Estimated by a model fitted to DFT

1. beta-Ga2O3 in C2/m, Si on Ga's site next to interstitial Ni: estimated HSE06 binding energy of the neutral pair 0.02 eV
2. bixbyite Y2O3, Si-on-Y substitution with a single Ti atom replacing Y as its nearest neighbour: ML-HSE06 energy released by the reaction Si_Y(-1) + Ti_Y(0) → Si_Y–Ti_Y(-1) 0.58 eV
3. α-quartz SiO2, nearest-neighbour pair of Sc at a site normally held by Si and N occupying one O site: estimated HSE06 (remark: shallow levels aren't counted) thermodynamic 0/-1 level above the valence band 3.2 eV
4. monoclinic HfO2, N at a site normally held by O adjacent to the Li_Hf substitutional defect: ML-HSE06 binding energy of the neutral pair 4.09 eV
5. zircon-type ZrSiO4, nearest-neighbour configuration of a single Nb atom replacing Si and substitutional P on the Si site: ML-predicted HSE06 (remark: shallow levels aren't counted) distance of the -1/-2 level below the conduction band 0.62 eV
6. hexagonal La2O3 in P-3m1, H at an interstitial site in the first coordination shell of an extra N atom between lattice sites: ML-estimated HSE06 binding energy (positive if they attract) (between neutral defects) 3.19 eV
7. litharge-type SnO, interstitial Co atoms in the 0 charge state: ML-estimated HSE06 activation energy for migration 0.56 eV
8. GaP in F-43m, Hf(i)^+1, zinc-blende: ML-predicted r2SCAN kinetic barrier to long-range diffusion 1.79 eV
9. rutile GeO2, Ti on Ge's site next to interstitial F: estimated HSE06 (remark: shallow levels aren't counted) +1/0 thermodynamic level (from VBM) 0.41 eV
10. CuAu-type InGaAs₂, Mn at the Ga position complexed with a vanadium interstitial defect, ordered alloy structure: surrogate DFT-HSE06 (remark: shallow levels aren't counted) E(2+/+) - E_VBM 0.02 eV
11. monoclinic ZrO2 in P21/c, substitutional rhenium on the zirconium sublattice beside arsenic replacing an oxygen atom: ML-estimated HSE06 (remark: shallow levels aren't counted) CBM-referenced depth of ε(+8/+6) 3.9 eV
12. wurtzite ZnO, I atom at an interstitial site in charge state +1: ML-estimated HSE06 activation energy for migration 0.69 eV
13. bulk 2H-MoS2, one Ta atom in place of a host Mo atom and the Mg_Mo substitutional defect side by side: ML-HSE06 binding energy (positive if they attract) (Mg_Mo(0) + Ta_Mo(-1) + h⁺ → Mg_Mo–Ta_Mo(0)) 0.4 eV
14. zinc-blende ZnS in F-43m, In_Zn-Na_Zn complex: estimated HSE06 binding energy evaluated at the conduction band's bottom 0.27 eV
15. α-Ge, Al atom occupying a Ge site paired with In replacing a Ge atom: estimated HSE06 (remark: shallow levels aren't counted) ε(-1/-2) − E_V 0.37 eV
16. wurtzite BeO in P63mc, complex of a potassium atom at an interstitial site and a Li_i interstitial: ML-predicted HSE06 binding energy (positive if they attract) (between neutral defects) 2.91 eV